Estimates, from a fitted model

For each compound: ML-estimated volume per atom [Å³]; ML-estimated rigidity modulus [gigapascals]
Mn0.15B0.85HBrN: 16.12, 10.1
AgH3CPO3: 10.96, 10.2
FePrW3O12: 13.51, 42.3
CeAl5Cu2 (Immm): 17.22, 59
Ba5Ca2As5F (Cmcm, #63): 30.7, 23.9
Sr2P2S7: 24.2, 16.0
CaH2CBrO3 (C2/m, #12): 12.56, 17.6
AgSbS3F6: 17.74, 7.8